# ML estimates for known or invented materials

When the (11-20) face of Hf6NZr3 (P6_3/mcm) is calculated with ML-RPBE, the adsorption energy of OH by RPBE is -2.31 eV.
We ran ML-RPBE on the (001) face of Au4La2Pd3Sn (P4/mmm) and found that its adsorption energy of N by RPBE is 0.99 eV.
We ran ML-r²SCAN on the (210) face of GeTi (Pnma) and found that its adsorption energy of H by r2SCAN is -0.08 eV.
When the (001) face of Co3Cs2S4 (Ibam) is calculated with ML-r²SCAN, the adsorption energy of H by r2SCAN is 0.77 eV.
When the (0001) face of Co3Ga (P6_3/mmc) is calculated with an ML model of the study of adsorption in HSE06+D4 (starting from r2SCAN's structures), the adsorption energy of S by HSE06+D4 is -1.92 eV.
When the (131) face of AgMgO2 (Cmmm) is calculated with an ML model of the study of adsorption in HSE06+D4 (starting from r2SCAN's structures), the adsorption energy of H by HSE06+D4 is -1.87 eV.
We ran ML-r²SCAN on the (21-30) face of Mo2N4Sc (P6_3/mmc) and found that its adsorption energy of O by r2SCAN is -1.14 eV.
When the (0001) face of S8Sc6Sr (R-3) is calculated with ML-RPBE, the adsorption energy of O by RPBE is -1.50 eV.
We ran ML-r²SCAN on the (103) surface of BaRu2BP (I4mm) and found that its adsorption energy of CH3 by r2SCAN is 0.05 eV.
When the (010) face of PtSTi (Pca2_1) is calculated with ML-RPBE, the adsorption energy of OOH by RPBE is 4.05 eV.
When the (111) surface of MgO (Fm-3m) is calculated with an ML model of the study of adsorption in HSE06+D4 (starting from r2SCAN's structures), the adsorption energy of Cl by HSE06+D4 is -1.12 eV.
When the (101) face of NSc2Sr4 (I4_1/amd) is calculated with ML-RPBE, the adsorption energy of O by RPBE is -3.03 eV.